Machine-learning estimates, not calculations

At the ML-HSE06 level, an extra Li atom between lattice sites directly beside K on the Hf sublattice in monoclinic HfO2 (remark: shallow levels aren't counted) shows a transition level below conduction band (+2/+1) of 4.96 eV. According to surrogate HSE06, the Ca_In-Mn_i pair in bixbyite In2O3 (remark: shallow levels aren't counted) has a CBM-referenced depth of ε(+3/+2) of 1.54 eV. According to surrogate HSE06, a complex of B replacing a Zr atom and a Si_Zr substitution in monoclinic ZrO2 (remark: shallow levels aren't counted) has a +3/+2 thermodynamic level below the CBM of 4.97 eV. At the ML-predicted HSE06 level, an extra, interstitial C atom next to interstitial H in β-Ga2O3 (remark: shallow levels aren't counted) shows a +2/+1 level below the conduction band minimum of 1.71 eV. According to ML-estimated HSE06, Ge on Ga's site next to interstitial Li in wurtzite GaN (remark: shallow levels aren't counted) has a E_C − ε(+2/0) of 0.01 eV. According to surrogate HSE06, substitutional N on the O sublattice paired with N replacing an O atom in hexagonal La2O3 (P-3m1) (remark: shallow levels aren't counted) has a +1/-2 transition level relative to the CBM (downward) of 2.55 eV. At the surrogate HSE06 level, iron on the silicon site paired with palladium substituting for silicon in 4H-SiC (remark: shallow levels aren't counted) shows a transition level below conduction band (0/-1) of 2.03 eV. At the ML-estimated HSE06 level, S on N's site next to Sn on B's site in cubic BN (remark: shallow levels aren't counted) shows a distance of the +2/0 level below the conduction band of 1.96 eV. At the ML-predicted HSE06 level, a single O interstitial in the first coordination shell of the Sn_Al substitutional defect in wurtzite AlN (P63mc) (remark: shallow levels aren't counted) shows a transition level below conduction band (+1/-1) of 3.2 eV.